Estimates, from a fitted model

# ML-estimated low-frequency dielectric constant; ML-estimated Young's modulus [gigapascals]
Sc2Ni3B12SeO23: 8.0, 260
PbSn0.8Ti0.2O3: 130, 130
KSb0.999V0.001O3: 9, 90
Gd8Ti6V2O29: 43, 210
Hf0.05Zr0.25Ti0.25Sn0.25Ru0.2O2: 31, 210
Y0.07Ti0.93O2 (P21/c): 45, 210
Sr2YSbO6: 16, 190
YSbO4: 13, 180
HoInO3: 12, 170